# Neural-network predictions for possibly hypothetical materials (not first-principles results)

| crystal | symmetry | theory | elastic constant (C12) [GPa] |
|---|---|---|---|
| tetragonal Sc₅TiAlCu₈Au₅ | P4/mmm | ML-r2SCAN | 99 |
| triclinic PbSnC₄N₂H₁₆I₆ | P1 | ML-r2SCAN | 5 |
| V3MoSe8 | Cm | ML-r2SCAN+U+rVV10 and PBEsol+U | 19 |
| orthorhombic HoCoSi₄ | Pbam | ML-r2SCAN | 74 |